ML-r²SCAN gives Sn3BrF5 [P21/c] a F_vib(100 K) of 26.9 meV per atom.

ML-r2SCAN+U predicts that Ca2 Co1 Ni1 O12 Te4 [C2] has a F_vib(100 K) of 57.4 meV per atom.

ML-r2SCAN+U predicts that Cr1 F6 Li1 Sr1 [P321] has a F_vib(100 K) of 52.0 meV per atom.

ML-r²SCAN gives FeGeS [P21/c] a F_vib(100 K) of 47.3 meV per atom.

ML-r²SCAN predicts that Cd4Be3Ge3S12Se [P-43n] has a F_vib(100 K) of 42.4 meV per atom.

ML-r2SCAN+rVV10 gives Ca3Bi2Se6 [R-3m] a F_vib(100 K) of 17.7 meV per atom.

ML-r²SCAN gives Al1 Ca1 O6 Sr3 [R3̄c] a F_vib(100 K) of 50.8 meV per atom.

ML-r2SCAN+rVV10 predicts that C₂H₁₀Cl₂O₁₂S₄Zn₃ [C2/c] has a F_vib(100 K) of 147.6 meV per atom.

ML-r²SCAN gives Ba1 Co3 Cu3 Fe1 S8 [C2/c] a F_vib(100 K) of 34.6 meV per atom.

ML-r²SCAN predicts that Co4 Fe3 Ge1 [Im3̄m] has a F_vib(100 K) of 39.2 meV per atom.

ML-r²SCAN predicts that Bi3 Cu1 O6 [P2/m] has a F_vib(100 K) of 48.1 meV per atom.

ML-r²SCAN gives CaPtS3 [Cmcm] a F_vib(100 K) of 39.4 meV per atom.

ML-r²SCAN gives Ba2 F18 Mg7 [P1̄] a F_vib(100 K) of 53.1 meV per atom.

ML-r²SCAN predicts that Co7 Ta1 [Fm3̄m] has a F_vib(100 K) of 33.1 meV per atom.

ML-r²SCAN predicts that Al15 B2 Er3 Fe1 Ge2 [P6̄2m] has a F_vib(100 K) of 42.9 meV per atom.

ML-r²SCAN predicts that SrSnSiO5 [C2/c] has a F_vib(100 K) of 75.3 meV per atom.

ML-r²SCAN gives Cs2 F7 Pa1 [C2/c] a F_vib(100 K) of 32.6 meV per atom.

ML-r2SCAN+rVV10 predicts that Ba3AlSe4Cl [Pnma] has a F_vib(100 K) of 17.2 meV per atom.

ML-r²SCAN predicts that Co2 Hf1 [Fd3̄m] has a F_vib(100 K) of 29.2 meV per atom.

ML-r2SCAN+rVV10 predicts that Hf2 N2 Pb1 Te2 [P4/mmm] has a F_vib(100 K) of 33.3 meV per atom.

ML-r²SCAN gives Mg3 O3 P1 Sm1 [P6₃/mmc] a F_vib(100 K) of 57.8 meV per atom.

ML-r²SCAN gives Sr3Zr2SnN6 [C2/m] a F_vib(100 K) of 51.7 meV per atom.

ML-r²SCAN predicts that C1 La16 [P3m1] has a F_vib(100 K) of 2.7 meV per atom.

ML-r²SCAN gives HgAs2 [Pca21] a F_vib(100 K) of 13.0 meV per atom.